The following values are all machine-learning estimates of the named functional's results, rather than calculations or measurements. Some random noise has been added.

For reference, the ML-predicted HSE06 E_bind (isolated defects minus complex) for neutral defects for the complex formed by boron on the zirconium site and the palladium interstitial in baddeleyite (ZrO2) is 5.53 eV.
Going by ML-predicted HSE06, the complex binding energy (neutral defects, > 0 is attractive) for the Zr_{i}–Hf_{Si} pair in zinc blende SiGe (an ordered alloy) should be 1.2 eV.
In this work, the E<sub>b</sub> for neutral pair from neutral constituents (positive means attraction) for Pd<sub>i</sub>–Mo<sub>Zn</sub> in ZnSe at the ML-predicted HSE06 level is about 0.8 eV.
We report the ML-predicted r²SCAN interface segregation energy (lowest-energy interface site minus semiconductor bulk site) for the YCu₂/Ge(001) interface with a single In atom replacing Ge (remark: an idealized interface) as -1.55 eV.
According to ML-predicted HSE06, the pairing energy (neutral pair from neutral constituents, > 0 is attractive) for Ag on Si's site next to F on Ge's site in zinc-blende SiGe (F-43m, an ordered alloy) equals 2.59 eV.
Density functional theory with ML-predicted HSE06 puts the total complex binding energy (summed formation energies of the neutral constituents minus that of the neutral cluster) for a dopant-vacancy complex of composition Zn3PV in diamond cubic Si (Fd-3m) at 7.5 eV.
[ML-predicted r²SCAN] The segregation energy per atom (most stable interface position minus a position inside the semiconductor) for the S_i defect at the plane of contact between TiSe and Si(001) (remark: an idealized interface) is -4.9 eV.
